According to ML-r²SCAN, Ca<sub>8</sub>Y<sub>2</sub>SnO<sub>13</sub> (space group Fm-3m, no. 225) has an ε(0) of 12.0.
According to ML-r²SCAN, LaBiO<sub>3</sub> (space group C2, no. 5) has an ε(0) of 17.8.
According to ML-r2SCAN, with HSE06's ε∞, AcMg2VN4 (space group Pmn21) has an ε(0) of 15.0.
At the ML-r²SCAN level, Be<sub>5</sub>Si<sub>2</sub>Ge<sub>3</sub>B<sub>3</sub>N<sub>13</sub> (space group R-3, no. 148) shows an ε(0) of 8.8.
According to ML-r²SCAN, KGaCl<sub>4</sub> (potassium tetrachlorogallate) (space group P2<sub>1</sub>/c, no. 14) has an ε(0) of 5.57.
At the ML-r²SCAN level, Al(SO4)F (space group C2/c) shows an ε(0) of 5.48.
According to ML-r2SCAN0, MgLu<sub>2</sub>O<sub>4</sub> (space group Fd-3m, no. 227) has an ε(0) of 11.6.
At the ML-r²SCAN level, Ca<sub>3</sub>PbH<sub>2</sub> (space group C2/m, no. 12) shows an ε(0) of 21.4.
At the ML-r2SCAN and r2SCAN+rVV10 level, CH3NH3TaO2·H2O (space group P21) shows an ε(0) of 6.7.
At the ML-r²SCAN level, SmGa3(BO3)4 (space group R32) shows an ε(0) of 12.8.
According to ML-r2SCAN and r2SCAN+rVV10, AgAlTeSe (space group Cc, no. 9) has an ε(0) of 9.0.
At the ML-r²SCAN level, Ba<sub>6</sub>Sc<sub>2</sub>Ga<sub>4</sub>O<sub>15</sub> (space group Cc, no. 9) shows an ε(0) of 20.0.
According to ML-r2SCAN+U and HSE06, Sr<sub>2</sub>YCoO<sub>5</sub> (space group Cc, no. 9) has an ε(0) of 18.4.
According to ML-HSEsol, ordered Ba<sub>0.8</sub>Sr<sub>1.2</sub>Sn (space group P-1, no. 2) has an ε(0) of 25.7.
According to ML-r2SCAN, with HSE06's ε∞, La3AlO6 (space group Ia-3) has an ε(0) of 18.7.
According to ML-r2SCAN and r2SCAN+rVV10, Na<sub>2</sub>ScSbTe<sub>4</sub> (space group P2/m, no. 10) has an ε(0) of 38.1.
According to ML-r2SCAN+U and HSE06, BaMnTeO<sub>6</sub> (space group P312, no. 149) has an ε(0) of 10.8.
At the ML-r²SCAN level, Ra<sub>6</sub>CdSn(BO<sub>3</sub>)<sub>6</sub> (space group P2/m, no. 10) shows an ε(0) of 11.9.
According to ML-r2SCAN+U and HSE06, CaCrW(PO4)3 (space group R3c) has an ε(0) of 8.8.
According to ML-r2SCAN and HSE06, CsThTiTl<sub>3</sub>AgF<sub>13</sub> (space group P1, no. 1) has an ε(0) of 15.0.
According to ML-r²SCAN, NH4HS2O7 (space group P21/c) has an ε(0) of 4.87.
According to ML-r²SCAN, AgGaOS (space group R-3, no. 148) has an ε(0) of 9.9.
At the ML-r2SCAN+U, with HSE06's ε∞ level, SmYMgCuO<sub>6</sub> (space group Pnma, no. 62) shows an ε(0) of 18.9.
According to ML-PBEsol, Mn<sub>2</sub>Be<sub>3</sub>Zn<sub>3</sub>Se<sub>4</sub>S<sub>4</sub> (space group I-42m, no. 121) has an ε(0) of 8.9.